Cs<sub>2</sub>Ca<sub>3</sub>N<sub>6</sub>O<sub>4</sub> [Pbam, #55]; ML-r2SCAN+rVV10; effective hole mass: 6.3 mₑ
nitric anhydride [P2/m, #10]; ML-DFT (r2SCAN); effective hole mass: 7.0 mₑ
cesium potassium aluminum phosphide (Cs<sub>2</sub>KAlP<sub>2</sub>) [Ibam, #72]; ML-r2SCAN+rVV10; effective hole mass: 1.34 mₑ
scandium indium selenide (Sc<sub>3</sub>InSe<sub>6</sub>) [Fdd2, #43]; ML-r2SCAN+rVV10; effective hole mass: 0.65 mₑ